Surrogate-model predictions

We ran ML-HSE06 on a single Ga vacancy next to Sr on the Zn sublattice in InGaZnO4 (P2/m) (an ordered alloy) and found that its association energy for Sr_Zn(0) + v_Ga(0) → Sr_Zn–v_Ga(0) is 0.98 eV. When a complex of F on the C sublattice and a single Mg atom replacing C at nearest-neighbour separation in 4H-SiC (P63mc) is calculated with ML-HSE06, the binding energy of the 0 complex is 2.49 eV. When the As_Ge-La_Ge complex in rutile GeO2 is calculated with ML-predicted HSE06, the binding energy (positive if they attract) (Fermi level at mid-gap) is 0.68 eV. We ran ML-HSE06 on C replacing a N atom next to F on the N site in wurtzite GaN (P63mc) and found that its binding energy when E_F lies at the valence band's top is 0.01 eV. We ran ML-predicted HSE06 on one As atom in place of a host N atom paired with an extra Na atom between lattice sites at nearest-neighbour distance in wurtzite AlN and found that its binding energy (positive if they attract) (As_N(0) + Na_i(-1) → As_N–Na_i(-1)) is 0.79 eV. When an interstitial C atom adjacent to Zr on the Ga sublattice in zinc-blende GaP (F-43m) is calculated with ML-HSE06, the energy lowering upon pairing, Zr_Ga(+1) + C_i(-1) → Zr_Ga–C_i(0) is 1.19 eV. We ran ML-predicted HSE06 on a nearest-neighbor pair of a W atom occupying a Zr site and As at a Zr site in ZrSiO4 (I41/amd) (remark: shallow levels aren't counted) and found that its -1/-3 level, VBM-referenced is 5.53 eV. When the first-neighbour pair formed by the B-on-Ga substitution and the Li-on-Ga substitution in zinc-blende GaAs (F-43m) is calculated with surrogate HSE06 (remark: shallow levels aren't counted), the 0/-1 level relative to the VBM is 0.08 eV.